Surrogate-model predictions

* film of tetragonal Sn(100) on rhombohedral CdCl2(0001): ML-estimated r2SCAN+rVV10 (remark: this method failed a lab check: work of separation) work of separation 0.27 J/m²
* CuPd(110) on CeO2(110) (fluorite structure): ML-estimated r2SCAN+rVV10 (remark: this method failed a lab check: a work of adhesion's change between two substrates) work of separation 1.55 J/m²